Machine-learning estimates, not calculations

surrogate r²SCAN+rVV10 run on RbErO2(10-14) [R-3m] covered by K(110) [Im-3m] (remark: this method failed a lab check: work of separation) finished: work of separation W_sep = 0.34 J/m2
surrogate r²SCAN+rVV10 run on LaInO3(010)–La(111) interface (remark: this method failed a lab check: a work of adhesion's change between two substrates) finished: work of separation W_sep = 3.94 J/m2
surrogate r²SCAN+rVV10 run on Fm-3m Cu(100) on I4/mmm La2O2Te(102) (remark: this method failed a lab check: work of separation) finished: work of separation W_sep = 0.89 J/m2
surrogate r²SCAN+rVV10 run on Pca21 CoAsS(100) on F-43m GaP(100) finished: work of separation W_sep = 1.28 J/m2
surrogate r²SCAN+rVV10 run on SrZrO3(110) [Pm-3m] covered by KMgH3(110) [Pm-3m] finished: work of separation W_sep = 2 J/m2
surrogate r²SCAN+rVV10 run on Ba3P2O8(0001) [R-3m] covered by FeSe2(010) [Pnnm] finished: work of separation W_sep = 0.32 J/m2
surrogate r²SCAN+rVV10 run on GaSb(110) [F-43m] covered by Cu(110) [Fm-3m] (remark: this method failed a lab check: work of separation) finished: work of separation W_sep = 2.13 J/m2
surrogate r²SCAN+rVV10 run on ZnO(10-10) [P6_3mc] covered by SrZrN2(10-14) [R-3m] finished: work of separation W_sep = 1.48 J/m2
surrogate r²SCAN+rVV10 run on SrSnO3(001) [Pnma] covered by HfH2(112) [I4/mmm] (remark: this method failed a lab check: work of separation) finished: work of separation W_sep = 3.35 J/m2
surrogate r²SCAN+rVV10 run on AlF3(01−12)–Ga(010) interface (remark: this method failed a lab check: a work of adhesion's change between two substrates) finished: work of separation W_sep = 0.33 J/m2
surrogate r²SCAN+rVV10 run on P4/mcc NbTe4(100) on I4/mmm In(110) finished: work of separation W_sep = 0.65 J/m2
surrogate r²SCAN+rVV10 run on AuSn(0001) [P6_3/mmc] covered by Ca(100) [Fm-3m] finished: work of separation W_sep = 2.9 J/m2
surrogate r²SCAN+rVV10 run on ThNi2(10-10) [P6/mmm] covered by TiAl3(101) [I4/mmm] finished: work of separation W_sep = 4.58 J/m2
surrogate r²SCAN+rVV10 run on GeTe(100) [Fm-3m] covered by Y2Si2O7(010) [C2/m] finished: work of separation W_sep = 0.74 J/m2
surrogate r²SCAN+rVV10 run on Fd-3m LiZn(110) on Pnma BaCeO3(001) (remark: this method failed a lab check: work of separation) finished: work of separation W_sep = 1.48 J/m2
surrogate r²SCAN+rVV10 run on TiC(100) [Fm-3m] covered by GdSb(100) [Fm-3m] finished: work of separation W_sep = 1.89 J/m2
surrogate r²SCAN+rVV10 run on Y6WO12(01-12) [R-3] covered by VP(10-10) [P6_3/mmc] (remark: this method failed a lab check: work of separation) finished: work of separation W_sep = 1.37 J/m2
surrogate r²SCAN+rVV10 run on Pm-3m Ni3Si(111) on R-3m Sb(0001) finished: work of separation W_sep = 1.61 J/m2
surrogate r²SCAN+rVV10 run on C(100) [Fd-3m] covered by HfSi(210) [Pnma] (remark: this method failed a lab check: work of separation) finished: work of separation W_sep = 2.98 J/m2
surrogate r²SCAN+rVV10 run on ZnIn2Te4(100) [I-4] covered by LaRh(010) [Cmcm] (remark: this method failed a lab check: work of separation) finished: work of separation W_sep = 1.28 J/m2
surrogate r²SCAN+rVV10 run on Mo2N(001)–Zn(0001) interface (remark: this method has passed no lab check, and failed one on pairs that react) finished: work of separation W_sep = 2.27 J/m2
surrogate r²SCAN+rVV10 run on LaOS(110) [Cmce] covered by BaGeO3(001) [P2_12_12_1] finished: work of separation W_sep = 0.93 J/m2
surrogate r²SCAN+rVV10 run on Fm-3m SnTe(110) on P21/c TlAsS2(001) finished: work of separation W_sep = 0.34 J/m2
surrogate r²SCAN+rVV10 run on C2 Ni5Ge3(110) on Pnma NiSi(001) finished: work of separation W_sep = 3.42 J/m2